Values estimated by a neural network for possibly hypothetical materials (not first-principles results).

Formula & Space group & System & Theory & Remark & Result \\
\hline
orthorhombic Fr4 H2 O1 & Cmmm & - & ML-r2SCAN & - & ion-clamped dielectric constant 3.53 \\
orthorhombic Au1 Bi3 Sr1 & Pmn2$_{1}$ & - & ML-r2SCAN+rVV10 & - & estimated band gap 0.00 eV \\
Pt$_{2}$B(0001) on an InF$_{3}$(0001) substrate & - & - & ML-r2SCAN+rVV10 & this method failed a lab check & W$_{sep}$ 0.82 J m-2 \\
tetragonal Cu4 La1 Si4 Sr1 & P4/mmm & - & ML-r2SCAN & - & estimated band gap 0.00 eV \\
amorphous B$_{9}$Fe$_{19}$Zr$_{72}$ & - & - & ML-r2SCAN & a learned potential made the glass; the modulus is about 15% above a fully relaxed glass's & E 74 GPa \\
monoclinic As2 Ni3 Te2 & Cm & - & ML-r2SCAN+rVV10 & - & bulk modulus B$_{0}$ 84 GPa \\
amorphous Hf65Cr20Zr9La6 oxynitride with 60% N & - & - & ML-r2SCAN+rVV10 & a learned potential made the glass & E 150 GPa \\
In0.8125Al0.1875As/In0.5Al0.5As0.9375Sb0.0625 on InAs(001) & - & - & ML-HSE06+SOC & this method failed a lab check & conduction-band edge of In$_{0.5}$Al$_{0.5}$As$_{0.9375}$Sb$_{0.0625}$ above that of In$_{0.8125}$Al$_{0.1875}$As 0.35 eV \\
triclinic Cr2 O36 P6 Sb2 Ti6 V3 & P-1 & - & ML-r2SCAN+U+rVV10 & - & enthalpy of formation -2.64 eV atom⁻¹ \\
Cs2KLuF6 & Fm-3m & Cs and Lu on each other's sites, charge: 0 & ML-r2SCAN & - & formation energy of a pair of neighbouring anti-site defects 3.53 eV \\
monolayer InSe contacted by Pt(100) & - & - & ML-r2SCAN+rVV10 & - & ideal work of separation (unrelaxed) 1.39 J m-2 \\
NaCl & P4/nmm & - & ML-r2SCAN+rVV10, averaged at 300 K & - & ⟨m$_{h}$*⟩ 2.39 m0 \\